Values estimated by a neural network for known or invented materials (not simulated directly)

rhombohedral HgIn(11-20) contact on hexagonal LiNbO2(0001) by ML-r2SCAN+rVV10 with HSE06 band edges (remark: this method failed a lab check) → electron barrier 2.1 eV
a-GeSe (atomic ratio Ge:Se = 51:49) by ML-DFT-r2SCAN (remark: a learned potential made the glass) → static dielectric constant 21
BaAgInTe2 in R3m, No. 160, (11-20) slab, from the bulk band edges by ML-DFT-r2SCAN → ionization energy 4.0 eV
YbHgSn in P6_3mc, No. 186, neutral Sn vacancy, Sn-rich by ML-DFT-r2SCAN → formation energy 1.2 eV
CuNi3Se8 in C2/m, No. 12, Ni and Se on each other's sites, charge: 0 by ML-r2SCAN+rVV10 → energy to exchange two nearby atoms 1.8 eV
a-Ge–Si–Hf–O (16 at.% Ge, 15 at.% Si, 2.3 at.% Hf and 66.7 at.% O) by ML-r2SCAN+rVV10 (remark: a learned potential made the glass) → Young's modulus 56 GPa
ZrS3 monolayer supported on Sb(0001) by ML-r2SCAN+rVV10 → unrelaxed work of separation 0.3 J/m²
InAs/Al0.4375Ga0.5625As on InP(001) by ML-HSE06 + SOC (remark: this method failed a lab check) → electron barrier from the first layer into the second 0.8 eV
InxAl1−xSb (x = 0.375)/In0.3125Al0.25Ga0.4375Sb heterojunction (substrate: MgS0.0625Te0.9375(001)) by ML-HSE06 + SOC (remark: this method failed a lab check) → hole barrier from the first layer into the second -0.2 eV
CsKSiGe in C2/c, No. 15 by ML-DFT-r2SCAN (remark: without LO-TO splitting) → highest zone-center phonon 431 cm⁻¹
MgH10As4O16 in P-1, No. 2 by ML-DFT-HSE06 → predicted band gap 5.8 eV
amorphous Hf82Mg18 oxynitride with 39% N by ML-DFT-r2SCAN (remark: a learned potential made the glass) → static dielectric constant 22
Pd host with Pb solute at T = 900 K by ML-DFT-r2SCAN → free energy of segregation to grain boundaries -0.3 eV
C17H15IO2S in P-1, No. 2, migration of the O vacancy, ion charge: -2, path: the easiest by ML-r2SCAN on a learned potential's paths → migration barrier 1.1 eV
Sr3Sc3Rh3S14 in P2_1, No. 4 by ML-r2SCAN+rVV10 (remark: without LO-TO splitting) → highest zone-center phonon 449 cm⁻¹
Co3Ni20B6 in Fm-3m, Ni and Co on each other's sites, charge: 0 by ML-DFT-r2SCAN → energy to exchange two nearby atoms 0.1 eV